Calculated results with some random noise added

compound & case & functional & depth of the 0/-1 level below the CBM [eV] \\
\hline
polar orthorhombic HfO2 & Sc on Hf's site & approximate HSE06 & 5.72 \\